At the ML-r²SCAN shifted to the HSE06 gap level, KBeAs (P6̄m2, No. 187) shows a refractive index extrapolated to infinite wavelength of 2.53.

At the ML-r²SCAN+rVV10 shifted to the HSE06 gap level, TmRhTe (F4̄3m, No. 216) shows a refractive index extrapolated to infinite wavelength of 3.82.

At the ML-r²SCAN shifted to the HSE06 gap + spin-orbit coupling level, Hg₂GeI₆ (P3̄1m, No. 162) shows a refractive index extrapolated to infinite wavelength of 2.65.

At the ML-r²SCAN shifted to the HSE06 gap level, Tl₂GeF₈ (C2/m, No. 12) shows a refractive index extrapolated to infinite wavelength of 1.68.